Surrogate-model predictions

monoclinic HfO2, Nb_Hf-Ti_Hf complex by ML-predicted HSE06 (remark: shallow levels aren't counted) → transition level above valence band (-2/-3) 5.49 eV